Calculated results with some random noise added

approximate hybrid DFT (HSE06) predicts that Be_{Si}–As_{Si} in 4H-silicon carbide in P6₃mc (remark: at or just beyond a band edge in HSE06) has a (+1/0) donor level above the valence band of -0.2 eV.